- Ni2RhS4 (space group #2): ML-HSE06 hybrid DFT estimated band gap Eg 0.00 eV
- CuUO3 (space group #165): ML-HSE06 hybrid DFT estimated band gap Eg 2.37 eV
- ScWN3 (space group #15): ML-G0W0 with spin-orbit coupling estimated band gap Eg 3.07 eV
- TlInSb2 (space group I-42d): ML-HSE06+D3 estimated band gap Eg 0.00 eV
- C6H10S (space group #15): ML-HSE06 hybrid DFT estimated band gap Eg 4.45 eV
- Rb2LuLaSi2S8 (space group P21): ML-HSE06 hybrid DFT estimated band gap Eg 3.81 eV
- NiMn3Mo4O12 (space group #204): ML-HSE06 hybrid DFT estimated band gap Eg 0.77 eV
- ScRh3O6 (space group #12): ML-HSE06 hybrid DFT estimated band gap Eg 3.14 eV
- C14H18As4O4S2 (space group #2): ML-HSE06 hybrid DFT estimated band gap Eg 3.59 eV
- Sr2Pd2Si (space group #43): ML-HSE06 hybrid DFT estimated band gap Eg 0.00 eV
- Li7Ti5O12 (space group P1): ML-HSE06 hybrid DFT estimated band gap Eg 1.39 eV
- TiTaN3 (space group #161): ML-HSE06 hybrid DFT estimated band gap Eg 2.29 eV
- Fe5Sb3O15 (space group #15): ML-HSE06 hybrid DFT estimated band gap Eg 3.19 eV
- MgTaN2 (space group P63/mmc): ML-HSE06 hybrid DFT estimated band gap Eg 0.00 eV
- RbScO2 (space group C2/c): ML-HSE06 hybrid DFT estimated band gap Eg 5.15 eV
- Mg3Pd5Ti3O19 (space group #2): ML-HSE06+D3 estimated band gap Eg 2.71 eV
- SrYPdO3 (space group Cmcm): ML-HSE06 hybrid DFT estimated band gap Eg 0.11 eV
- Ca2AsAt (space group #156): ML-HSE06 hybrid DFT estimated band gap Eg 2.34 eV
- Li4V4C7S8 (space group P-3): ML-HSE06 hybrid DFT estimated band gap Eg 0.08 eV
- CoBi3Te3Ir2 (space group C2/m): ML-HSE06 hybrid DFT estimated band gap Eg 0.10 eV
- LiHg2PS4 (space group #31): ML-HSE06+D3 estimated band gap Eg 2.27 eV
- Ga37As34 (space group P3m1): ML-HSE06 hybrid DFT estimated band gap Eg 0.00 eV
- ZnPt2C6 (space group P-31m): ML-HSE06 hybrid DFT estimated band gap Eg 0.00 eV
- BaZnSeS (space group #122): ML-GW (G0W0@r²SCAN) estimated band gap Eg 3.02 eV
- Cs3AlGa2Cu3As12 (space group #82): ML-HSE06 hybrid DFT estimated band gap Eg 0.00 eV
- LiAlGeS4 (space group #82): ML-HSE06 hybrid DFT estimated band gap Eg 3.88 eV
- Zr32O9N27 (space group #157): ML-HSE06 hybrid DFT estimated band gap Eg 0.00 eV
- Ba6ON2F3 (space group C2/m): ML-HSE06 hybrid DFT estimated band gap Eg 0.00 eV
- C8H9BrV3NO (space group #1): ML-HSE06 hybrid DFT estimated band gap Eg 2.33 eV
- NaKGeBr4 (space group #107): ML-HSE06 hybrid DFT estimated band gap Eg 1.67 eV
- Ca3Hf2Mg3O10 (space group #71): an ML model of an optimally tuned hybrid with spin-orbit coupling estimated band gap Eg 6.49 eV
- Cu14AgSe4 (space group #114): ML-HSE06 hybrid DFT estimated band gap Eg 0.00 eV